crystal  theory  remark  ideal work of separation [J m⁻²]
cubic ZrO2(110)/orthorhombic LaYO3(110)  ML-r2SCAN+rVV10  this method failed a lab check  2.4
CsCl-type YbIn(110)/hexagonal ScNi2(10-11), fit 3  ML-r2SCAN+rVV10  this method failed a lab check  2.5
marcasite-type NiSb2(010)/perovskite CaSnO3(001)  ML-r2SCAN+rVV10  this method failed a lab check  0.9
P6/mmm AlB2(0001) on P21/m HfSe3(001)  ML-r2SCAN+rVV10  this method failed a lab check  0.6
rhombohedral LaCuO2(01-12)/TiO2(101) (P42/mnm)  ML-r2SCAN+rVV10  this method failed a lab check  1.2
P63/mmc Nb4AlC3(0001) on I4/mcm BaTe2(100)  ML-r2SCAN+rVV10  this method failed a lab check  2.3
tetragonal NbO2(100)/LaAlN2(110) (Pmc21) [wurtzite (10-10)]  ML-r2SCAN+rVV10  this method failed a lab check  1.7
tetragonal FePd(001)/tetragonal Nb3Si2(100), fit 3  ML-r2SCAN+rVV10  this method failed a lab check  4.1